Output of a DFT surrogate for known or invented materials (not simulated directly)

Compound & Symmetry & Functional & Remark & Result \\
\hline
InCuLiI3 & Cmcm & ML-DFT (r2SCAN) & - & mean electron mass 0.5 electron masses \\
V3Ir on CdZnTe2(110) & - & ML-r²SCAN with HSE06 band edges & this method failed a lab check & electron barrier 0.4 eV \\